Surrogate-model predictions for possibly hypothetical materials.

[ML-r2SCAN meta-GGA] V₃Si/BAs(001) interface: areal energy density of the interface = 1.22 J/m^2